Neither calculated nor measured, every value below is a machine-learned model's estimate of what the named method would find. Some random noise has been added.

In ML-r2SCAN+rVV10, the relaxed interfacial work of separation associated with PtCoO2(11-20) covered first with 11.6 F atoms per square nanometre and then with Tl(0001) (remark: this method has passed no lab check, and failed one on pairs that react) is about 1.3 J/m2.
Modelling the complex formed by tungsten at an interstitial site and sodium on a lattice site in α-germanium with ML-HSE, one finds that the binding energy E_b (energy released on pairing) for neutral pair from neutral constituents is 2.3 eV.
Method: ML-r²SCAN; property: relaxed work of separation (impurity left on the energetically preferred surface); structure: Cu3Au(111) deposited over Mn at a dose of 5.0e14 cm^-2 on IrO2(110) (remark: not checked against measurements); value: 1.55 J/m2.
Going by ML-HSE, the E<sub>bind</sub> (energy cost of separating the pair) for neutral defects for the (Li<sub>Si</sub>–P<sub>Si</sub>) defect complex in zinc-blende SiC should be 2.7 eV.
Evaluating the relaxed adhesion energy (work per area to split the interface, minimized over which surface keeps the impurity) for the Ta(110)/baddeleyite-type HfO2(-111) interface with 0.45 ML of N (remark: not checked against measurements) with ML-r²SCAN gives about 1.05 J/m2.
Next is Cr on Si's site next to Sc on Si's site in diamond cubic Si (Fd-3m), where ML-HSE puts the binding energy (positive if they attract) (between neutral defects) at about 2.24 eV.
For the pair binding energy (neutral pair from neutral constituents, positive = bound) of the Se–Mn complex (Se<sub>Si</sub>–Mn<sub>i</sub>) in zinc-blende Si<sub>0.5</sub>Ge<sub>0.5</sub> (F-43m, cubic, alloy in an ordered configuration), ML-HSE yields 0.37 eV.
Turning to an interface between ScIr (relaxed from COD 1537629) and Si(111) containing a single vanadium interstitial (remark: an idealized interface), the ML-r²SCAN bulk-to-interface transfer energy (dopant energy at the best interface site minus that in the semiconductor) amounts to -2.4 eV.
In this work, the complex binding energy (neutral defects, > 0 is attractive) for the Ni–Cl complex (Ni(i)–Cl(i)) in germanium (Ge) at the ML-HSE level is about 0.2 eV.
Our ML-HSE estimate of the binding energy (positive if they attract) (between neutral defects) for a pair made of substitutional P on the Si site and a Cu interstitial in zirconium(IV) silicate (ZrSiO4) (#141) is 0.3 eV.
